Estimated by a model fitted to DFT

ScPd₃(110) (Pm3̄m) deposited on tantalum diarsenide (201̄) (C2/m) was studied in ML-r2SCAN+rVV10, where its W_sep equals 2.6 J/m^2.

tungsten disilicide (001) (I4/mmm) deposited on Sr₂Sn(001) (Pnma) was studied in ML-r2SCAN+rVV10 (remark: this method failed a lab check: work of separation), where its W_sep equals 1.8 J/m^2.

Within ML-r2SCAN+rVV10, potassium telluride (111) (Fm3̄m) deposited on bismuth dioxide (100) (C2/c) is found to have a W_sep of 1 J/m^2.

P6/mmm VB2(10-12) on P6/mmm YCo5(0001) was studied in ML-r2SCAN+rVV10, where its W_sep equals 4.5 J/m^2.

Within ML-r2SCAN+rVV10, Pm-3m ScRh3(100) on Pm-3n V3Sn(100) is found to have a W_sep of 5.3 J/m^2.

Within ML-r2SCAN+rVV10, YGe₃(021) (Cmcm) deposited on silver(110) (Fm3̄m) is found to have a W_sep of 1.8 J/m^2.

Within ML-r2SCAN+rVV10, Cmcm LaRh(111) on P63/mmc C(0001) is found to have a W_sep of 0.6 J/m^2.

Within ML-r2SCAN+rVV10, silver oxide (100) (Pn3̄m) deposited on yttrium tantalate (001) (P2/c) is found to have a W_sep of 1.1 J/m^2.

zirconium monogermanide (110) (Pnma) deposited on AlGaAs₂(001) (P4̄m2) [zincblende (100)] was studied in ML-r2SCAN+rVV10 (remark: this method failed a lab check: work of separation), where its W_sep equals 1.5 J/m^2.

V(110) on SrO(110) (rock salt structure) was studied in ML-r2SCAN+rVV10 (remark: this method failed a lab check: a work of adhesion's change between two substrates), where its W_sep equals 2 J/m^2.

Within ML-r2SCAN+rVV10, Pm-3m LaZn(110) on P63/m Nb3Te4(10-10) is found to have a W_sep of 1.7 J/m^2.

Pm-3m TaIr3(110) on I41md NbAs(103) was studied in ML-r2SCAN+rVV10, where its W_sep equals 3.8 J/m^2.

Within ML-r2SCAN+rVV10, Cu₂SiSe₃(010) (Cc) deposited on copper gallium sulfide (101) (I4̄2d) is found to have a W_sep of 0.4 J/m^2.

YCuO₂(101̄0) (P6₃/mmc) deposited on RbLuO₂(101̄4) (R3̄m) was studied in ML-r2SCAN+rVV10, where its W_sep equals 1 J/m^2.

Sn(100) on TiSi2(111) (C54 structure) was studied in ML-r2SCAN+rVV10 (remark: this method has passed no lab check, and failed one on pairs that react), where its W_sep equals 1.1 J/m^2.

Within ML-r2SCAN+rVV10, scandium monosilicide (010) (Cmcm) deposited on arsenic telluride (001) (C2/m) (remark: this method failed a lab check: work of separation) is found to have a W_sep of 1.7 J/m^2.

tantalum carbide (100) (Fm3̄m) deposited on vanadium monoboride (001) (Cmcm) was studied in ML-r2SCAN+rVV10, where its W_sep equals 3.5 J/m^2.

Within ML-r2SCAN+rVV10, CuPd(110) in contact with PdCoO₂(011̄1) (remark: this method has passed no lab check, and failed one on pairs that react) is found to have a W_sep of 2.4 J/m^2.

dinickel silicide (100) (Pnma) deposited on tungsten(100) (Im3̄m) was studied in ML-r2SCAN+rVV10, where its W_sep equals 5.6 J/m^2.

Within ML-r2SCAN+rVV10, tungsten carbide (101̄0) (P6̄m2) deposited on Li₂PdO₂(011) (Immm) (remark: this method failed a lab check: work of separation) is found to have a W_sep of 0.7 J/m^2.

Within ML-r2SCAN+rVV10, SrPd₂(111) (Fd3̄m) deposited on molybdenum dioxide (100) (P2₁/c) is found to have a W_sep of 1.7 J/m^2.

Within ML-r2SCAN+rVV10, Pm-3m Pd3Sn(110) on I4/m Nb5Se4(100) is found to have a W_sep of 1.4 J/m^2.

Within ML-r2SCAN+rVV10, palladium(111) in contact with Mo-terminated strontium molybdate(IV) (001) (remark: this method has passed no lab check, and failed one on pairs that react) is found to have a W_sep of 2.3 J/m^2.

NdCd(110) (Pm3̄m) deposited on Cu₂CdSnTe₄(101) (I4̄2m) was studied in ML-r2SCAN+rVV10 (remark: this method failed a lab check: work of separation), where its W_sep equals 1.7 J/m^2.

Within ML-r2SCAN+rVV10, YPt₂(110) (Fd3̄m) deposited on molybdenum disulfide (0001) (R3m) (remark: this method failed a lab check: work of separation) is found to have a W_sep of 1.4 J/m^2.

YPt₂(111) (Fd3̄m) deposited on iron palladium (101) (P4/mmm) was studied in ML-r2SCAN+rVV10, where its W_sep equals 3.5 J/m^2.

Within ML-r2SCAN+rVV10, Ti₂GaN(101̄1) (P6₃/mmc) deposited on tantalum(100) (Im3̄m) is found to have a W_sep of 3.4 J/m^2.

gadolinium antimonide (100) (Fm3̄m) deposited on YCu₅(0001) (P6/mmm) was studied in ML-r2SCAN+rVV10, where its W_sep equals 1.9 J/m^2.

P63/mmc MgMoN2(10-10) on Cm ScAl3N4(010) [wurtzite (11-20)] was studied in ML-r2SCAN+rVV10, where its W_sep equals 1.4 J/m^2.

bismuth(0001) in contact with brookite-type titanium dioxide (001) was studied in ML-r2SCAN+rVV10 (remark: this method failed a lab check: a work of adhesion's change between two substrates), where its W_sep equals 0.3 J/m^2.

Within ML-r2SCAN+rVV10, lanthanum(0001) (P6₃/mmc) deposited on pentatantalum trisilicide (110) (I4/mcm) is found to have a W_sep of 3.1 J/m^2.

Within ML-r2SCAN+rVV10, ScRh₃(100) (Pm3̄m) deposited on zirconium dihydride (101) (I4/mmm) is found to have a W_sep of 3.8 J/m^2.